Machine-learning estimates, not calculations

Q: What does ML-estimated hybrid DFT (HSE06) give for Fe in an interstitial position next to an Y-on-Hf substitution (Feᵢ–Y_Hf) in monoclinic HfO₂ [P2₁/c] (remark: shallow levels aren't counted)?
A: The (+2/+1) CTL above the VBM is 2.1 eV.